Machine-learning estimates, not calculations

Pbcn Mo2C(010)/C2/m TaSb2(10-1) stack
functional: ML-predicted r2SCAN+rVV10
separation work: 2.27 J m⁻²

P6/mmm ThIr5(11-21) on Pm-3m HoTl(111)
functional: ML-predicted r2SCAN+rVV10
separation work: 3.89 J m⁻²

I-42d CdGeAs2(100) on Pnma GeSe(001)
functional: ML-predicted r2SCAN+rVV10
separation work: 0.5 J m⁻²

Im-3m K(100)/F-43m BeS(100) stack
functional: ML-predicted r2SCAN+rVV10
remark: this method failed a lab check: work of separation
separation work: 0.94 J m⁻²

P4_132 Ta3Al2C(100)/F-43m BP(100) stack
functional: ML-predicted r2SCAN+rVV10
remark: this method failed a lab check: work of separation
separation work: 3.55 J m⁻²

Ti(0001) on Al2SiO5(001)
functional: ML-predicted r2SCAN+rVV10
remark: this method failed a lab check: a work of adhesion's change between two substrates
ideal work of separation (W_sep): 2.17 J m⁻²

I4_1/amd Zr9S2(001)/Pm-3m TiTc(100) stack
functional: ML-predicted r2SCAN+rVV10
separation work: 5.5 J m⁻²

P4_2/mnm RuO2(110)/I4/mmm SrGa4(112) stack
functional: ML-predicted r2SCAN+rVV10
separation work: 2.45 J m⁻²

P6_3/mmc Nd(0001)/P6_3mc ZnO(0001)A stack
functional: ML-predicted r2SCAN+rVV10
remark: this method failed a lab check: work of separation
separation work: 3.6 J m⁻²

Fm-3m LaSe(100)/I4/m Ta4N5(001) stack
functional: ML-predicted r2SCAN+rVV10
separation work: 1.38 J m⁻²

Fm-3m TbTe(100)/Pnma BiF3(010) stack
functional: ML-predicted r2SCAN+rVV10
remark: this method failed a lab check: work of separation
separation work: 1.24 J m⁻²

P-31m Ta2N(10-10)/R3m KBrO3(11-20) stack
functional: ML-predicted r2SCAN+rVV10
remark: this method failed a lab check: work of separation
separation work: 4.98 J m⁻²